Estimates for ideal, clean interfaces

Task: estimate the estimated r2SCAN+rVV10 result for Pm-3m YbHg(110) on P4/nmm BaHI(001) (remark: this method failed a lab check: work of separation).
Answer: work of separation (WoS) 0.43 J m⁻²

Q: What does estimated r2SCAN+rVV10 give for β-WP2(111)/hexagonal Si3N4(10-10) (remark: this method failed a lab check: work of separation)?
A: The work of separation (WoS) is 2.24 J m⁻².

Q: What does estimated r2SCAN+rVV10 give for cubic CsHgF3(100)/GaSe(0001) [P63/mmc]?
A: The work of separation (WoS) is 0.39 J m⁻².

Q: What does estimated r2SCAN+rVV10 give for bcc Ta(110)/rhombohedral RbSmSe2(0001) (remark: this method failed a lab check: work of separation)?
A: The work of separation (WoS) is 0.33 J m⁻².

Q: What does estimated r2SCAN+rVV10 give for Fm-3m BaTe(100) on R-3m Ba2NF(10-14)?
A: The work of separation (WoS) is 0.49 J m⁻².

Task: estimate the estimated r2SCAN+rVV10 result for rhombohedral KTbS2(10-14)/chalcopyrite AgGaTe2(110).
Answer: work of separation (WoS) 0.44 J m⁻²

Q: What does estimated r2SCAN+rVV10 give for orthorhombic Ca2Sn(100)/hexagonal BN(0001)?
A: The work of separation (WoS) is 0.36 J m⁻².

Task: estimate the estimated r2SCAN+rVV10 result for rock-salt NdS(100)/cubic FeRh(110).
Answer: work of separation (WoS) 1.76 J m⁻²

Q: What does estimated r2SCAN+rVV10 give for CoAl(110) on a MgSiN2(100) (β-NaFeO2 type) substrate (remark: this method failed its lab check)?
A: The interfacial cleavage energy is 2.15 J m⁻².

Q: What does estimated r2SCAN+rVV10 give for C2/m CuAl(001) on Pm-3m Ti3InN(100)?
A: The work of separation (WoS) is 2.91 J m⁻².

Q: What does estimated r2SCAN+rVV10 give for Pm-3m SrMg(100) on P63/mmc SrCuAs(10-10) (remark: this method failed a lab check: work of separation)?
A: The work of separation (WoS) is 1.37 J m⁻².

Q: What does estimated r2SCAN+rVV10 give for Fm-3m NaCl(110) on C2/m Al2O3(100)?
A: The work of separation (WoS) is 0.47 J m⁻².